Estimated by a model fitted to DFT

surrogate HSE06 hybrid DFT gives a defect pair of a cerium-on-oxygen antisite and a substitutional tin impurity at the cerium site in ceria (ceric oxide) (Fm-3m) a pair binding energy (positive means attraction) for (Ce_O-Sn_Ce) (q = -1) from Ce_O (q = 0) + Sn_Ce (q = -1) of 1.78 eV. estimated HSE06 hybrid DFT predicts that a defect pair of a substitutional sodium impurity at the hafnium site and a substitutional tantalum impurity at the silicon site in zircon-type hafnium(IV) silicate has a pair binding energy (positive means attraction) for (Na_Hf-Ta_Si) (q = -3) from Na_Hf (q = -3) + Ta_Si (q = 0) of 0.37 eV. ML-estimated HSE06 hybrid DFT predicts that a defect pair of substitutional nitrogen and substitutional zinc in germanium has a pair binding energy (positive means attraction) for (N_Ge-Zn_Ge) (q = -1) from N_Ge (q = +1) + Zn_Ge (q = -2) of 1.41 eV. ML-estimated HSE06 hybrid DFT predicts that a defect pair of a substitutional scandium impurity at the carbon site and nitrogen in an interstitial position in 4H-carborundum (P6₃mc) has a pair binding energy (positive means attraction) for (Sc_C-Nᵢ) (q = 0) from Sc_C (q = 0) + Nᵢ (q = 0) of 1.54 eV. estimated HSE06 hybrid DFT predicts that Sc on Hf's site next to Si on O's site in monoclinic HfO2 (P21/c) has a pair binding energy (positive means attraction) for neutral pair from neutral constituents of 3.08 eV. ML-estimated HSE06 hybrid DFT predicts that Mg on C's site next to Se on C's site in C (Fd-3m) has a pair binding energy (positive means attraction) for neutral pair from neutral constituents of 6.79 eV. ML-HSE06 hybrid DFT gives a defect pair of a substitutional fluorine impurity at the arsenic site and a substitutional phosphorus impurity at the indium site in CuAu-I ordered In₀.₅Ga₀.₅As (an ordered alloy) a pair binding energy (positive means attraction) for (F_As-P_In) (q = +2) from F_As (q = 0) + P_In (q = +2) of 1.24 eV. ML-predicted HSE06 hybrid DFT predicts that F on N's site next to K on Ga's site in wurtzite GaN (P63mc) has a pair binding energy (positive means attraction) for neutral pair from neutral constituents of 6.24 eV. ML-HSE06 hybrid DFT predicts that As on Al's site next to Ca on Al's site in wurtzite AlN (P63mc) has a pair binding energy (positive means attraction) for (As_Al-Ca_Al) (q = +1) from As_Al (q = +2) + Ca_Al (q = -1) of 1.3 eV. estimated HSE06 hybrid DFT predicts that a defect pair of a substitutional nitrogen impurity at the oxygen site and cobalt in an interstitial position in zinc monoxide has a pair binding energy (positive means attraction) for neutral pair from neutral constituents of 1.98 eV. ML-HSE06 hybrid DFT gives a defect pair of a substitutional tantalum impurity at the aluminum site and a substitutional zirconium impurity at the aluminum site in α-aluminum(III) oxide a pair binding energy (positive means attraction) for Fermi level in the middle of the gap of -0.67 eV. estimated HSE06 hybrid DFT gives a defect pair of a substitutional magnesium impurity at the germanium site and a substitutional silicon impurity at the germanium site in quartz-type germanium(IV) oxide a pair binding energy (positive means attraction) for (Mg_Ge-Si_Ge) (q = 0) from Mg_Ge (q = 0) + Si_Ge (q = 0) of 0.46 eV. estimated HSE06 hybrid DFT predicts that a defect pair of a substitutional boron impurity at the silicon site and a substitutional gallium impurity at the silicon site in disilicon dinitride oxide (Cmc2₁) has a pair binding energy (positive means attraction) for neutral pair from neutral constituents of 0.83 eV. estimated HSE06 hybrid DFT gives Ge on Si's site next to Pt on Si's site in diamond cubic Si (Fd-3m) a pair binding energy (positive means attraction) for (Ge_Si-Pt_Si) (q = +2) from Ge_Si (q = 0) + Pt_Si (q = +2) of 0.01 eV. surrogate HSE06 hybrid DFT gives a defect pair of a substitutional calcium impurity at the boron site and nickel in an interstitial position in hexagonal boron nitride a pair binding energy (positive means attraction) for Fermi level at the conduction band minimum of 0.76 eV. ML-predicted HSE06 hybrid DFT predicts that a defect pair of a substitutional boron impurity at the indium site and a substitutional zinc impurity at the indium site in indium monophosphide has a pair binding energy (positive means attraction) for (B_In-Zn_In) (q = -1) from B_In (q = 0) + Zn_In (q = -1) of -0.05 eV. ML-predicted HSE06 hybrid DFT gives a defect pair of a substitutional hafnium impurity at the lanthanum site and nickel in an interstitial position in A-type lanthanum sesquioxide a pair binding energy (positive means attraction) for (Hf_La-Niᵢ) (q = -3) from Hf_La (q = -1) + Niᵢ (q = -2) of 0.58 eV. surrogate HSE06 hybrid DFT predicts that a defect pair of a substitutional aluminum impurity at the silicon site and a substitutional sulfur impurity at the nitrogen site in beta-trisilicon tetranitride has a pair binding energy (positive means attraction) for Fermi level at the valence band maximum of 0.43 eV. ML-estimated HSE06 hybrid DFT gives Al on Zn's site next to Si on S's site in zinc-blende ZnS (F-43m) a pair binding energy (positive means attraction) for (Al_Zn-Si_S) (q = -1) from Al_Zn (q = +1) + Si_S (q = -2) of 1.38 eV. ML-estimated HSE06 hybrid DFT gives a defect pair of a substitutional gallium impurity at the molybdenum site and a substitutional niobium impurity at the molybdenum site in 2H-moly disulfide (P6₃/mmc) a pair binding energy (positive means attraction) for Fermi level in the middle of the gap of -0.61 eV. ML-predicted HSE06 hybrid DFT predicts that Ca on Ga's site next to Li on In's site in InGaZnO4 (P2/m) (an ordered alloy) has a pair binding energy (positive means attraction) for neutral pair from neutral constituents of 1.11 eV. ML-HSE06 hybrid DFT gives a defect pair of a substitutional iodine impurity at the oxygen site and a substitutional sodium impurity at the zirconium site in ordered Hf₀.₅Zr₀.₅O₂ (Pc) (an ordered alloy) a pair binding energy (positive means attraction) for (I_O-Na_Zr) (q = 0) from I_O (q = +1) + Na_Zr (q = -1) of 2.26 eV. surrogate HSE06 hybrid DFT predicts that As on Y's site next to Ti on Y's site in cubic Y2O3 (Ia-3) has a pair binding energy (positive means attraction) for neutral pair from neutral constituents of 0.58 eV. ML-estimated HSE06 hybrid DFT predicts that Br on O's site next to a vacancy of O in MgO (Fm-3m) has a pair binding energy (positive means attraction) for neutral pair from neutral constituents of 0.77 eV. surrogate HSE06 hybrid DFT gives a defect pair of a substitutional tellurium impurity at the oxygen site and a substitutional titanium impurity at the gallium site in beta-gallium sesquioxide a pair binding energy (positive means attraction) for Fermi level at the conduction band minimum of 0.02 eV. estimated HSE06 hybrid DFT predicts that interstitial H next to interstitial Mn in monoclinic ZrO2 (P21/c) has a pair binding energy (positive means attraction) for (Hᵢ-Mnᵢ) (q = 0) from Hᵢ (q = -1) + Mnᵢ (q = +1) of 1.12 eV. estimated HSE06 hybrid DFT predicts that a defect pair of a substitutional tin impurity at the zinc site and beryllium in an interstitial position in zinc telluride has a pair binding energy (positive means attraction) for neutral pair from neutral constituents of 0.39 eV. ML-predicted HSE06 hybrid DFT predicts that a defect pair of a substitutional silver impurity at the germanium site and a substitutional zinc impurity at the silicon site in zincblende Si₀.₅Ge₀.₅ (an ordered alloy) has a pair binding energy (positive means attraction) for (Ag_Ge-Zn_Si) (q = 0) from Ag_Ge (q = 0) + Zn_Si (q = 0) of 1.1 eV.